# Estimates from a network trained on simulations (not first-principles results)

compound	space group	functional	valence-band hole effective mass [m₀]
MgNiAl4O8	C2/m	ML-r2SCAN+U	6.6
Ca4CdCrMoO12Sr	P-1	ML-r2SCAN	4.6
bismuth cadmium aluminum oxide (BiCd2AlO6)	P21/c	ML-r2SCAN+rVV10	3.6
Br3NY2	Pbcn	ML-r2SCAN	2.39